Machine-learning estimates, not calculations

GaF3(10-14) (R-3c)/Ba3MgNb2O9(11-20) (P-3m1) interface by ML-estimated r2SCAN+rVV10 -> work of separation 1.95 J/m²
Ag(110) (Fm-3m)/BaF2(111) (Fm-3m) interface by ML-estimated r2SCAN+rVV10 (remark: this method failed a lab check: work of separation) -> work of separation 0.44 J/m²
Li(110) on a molybdenum disilicide-type MoSi2(101) substrate by ML-estimated r2SCAN+rVV10 (remark: this method has passed no lab check, and failed one on pairs that react) -> work of separation 2.31 J/m²
YRh2(110) (Fd-3m)/CoSi(110) (P2_13) interface by ML-estimated r2SCAN+rVV10 -> work of separation 3.79 J/m²
CoAl(110) (Pm-3m)/TlBiTe2(0001) (R-3m) interface by ML-estimated r2SCAN+rVV10 (remark: this method failed a lab check: work of separation) -> work of separation 0.79 J/m²
I4/mmm Pt2Si(112) on P63/mmc YCuO2(11-20) by ML-estimated r2SCAN+rVV10 (remark: this method failed a lab check: work of separation) -> work of separation 1.34 J/m²
NaBr(100) (Fm-3m)/LaAsTe(101) (Pnma) interface by ML-estimated r2SCAN+rVV10 -> work of separation 0.37 J/m²
Pb(111) (Fm-3m)/CuAl(001) (C2/m) interface by ML-estimated r2SCAN+rVV10 -> work of separation 1.82 J/m²
LiGa(111) (Fd-3m)/Na3As(0001) (P6_3/mmc) interface by ML-estimated r2SCAN+rVV10 (remark: this method failed a lab check: work of separation) -> work of separation 0.68 J/m²
TaRu(110) (P4/mmm)/VNi3(112) (I4/mmm) interface by ML-estimated r2SCAN+rVV10 -> work of separation 5.27 J/m²
Tl(0001) on a WC-terminated ζ-Fe2N-type W2C(110) substrate by ML-estimated r2SCAN+rVV10 (remark: this method has passed no lab check, and failed one on pairs that react) -> work of separation 1.73 J/m²
Sb(0001) (R-3m)/GaSe(0001) (P-6m2) interface by ML-estimated r2SCAN+rVV10 (remark: this method failed a lab check: work of separation) -> work of separation 0.22 J/m²
TiSi(110) (Pnma)/GeTe(11-20) (R3m) interface by ML-estimated r2SCAN+rVV10 (remark: this method failed a lab check: work of separation) -> work of separation 1.3 J/m²
Bi4Se3(0001) (R-3m)/LaN(100) (Fm-3m) interface by ML-estimated r2SCAN+rVV10 (remark: this method failed a lab check: work of separation) -> work of separation 0.72 J/m²
Fm-3m LaS(100) on Fm-3m PaN(111) by ML-estimated r2SCAN+rVV10 -> work of separation 1.7 J/m²
Fdd2 PtF4(010) on Fm-3m Li2Te(111) by ML-estimated r2SCAN+rVV10 -> work of separation 1.58 J/m²
Nb5Se4(110) (I4/m)/TaB2(10-12) (P6/mmm) interface by ML-estimated r2SCAN+rVV10 -> work of separation 2.04 J/m²
BaHBr(001) (P4/nmm)/ScAuSn(100) (F-43m) interface by ML-estimated r2SCAN+rVV10 -> work of separation 0.8 J/m²
Cu3Au(111) (Pm-3m)/TiW(111) (Fd-3m) [bcc (111)] interface by ML-estimated r2SCAN+rVV10 -> work of separation 3.42 J/m²
CuRhO2(10-14) (R-3m)/Ca3SiO(001) (Pnma) interface by ML-estimated r2SCAN+rVV10 -> work of separation 3.34 J/m²
Au(110) (Fm-3m)/MgPdF6(01-12) (R-3) interface by ML-estimated r2SCAN+rVV10 (remark: this method failed a lab check: work of separation) -> work of separation 0.97 J/m²
LaCuO3(11-20) (R-3c)/Ti3SiC2(0001) (P6_3/mmc) interface by ML-estimated r2SCAN+rVV10 -> work of separation 7.57 J/m²
Ga(010) on a spinel-type MgGa2O4(001) substrate by ML-estimated r2SCAN+rVV10 (remark: this method failed a lab check: a work of adhesion's change between two substrates) -> work of separation 0.44 J/m²
NiSi2(111) (Fm-3m)/NaNO3(0001) (R-3c) interface by ML-estimated r2SCAN+rVV10 (remark: this method failed a lab check: work of separation) -> work of separation 1.14 J/m²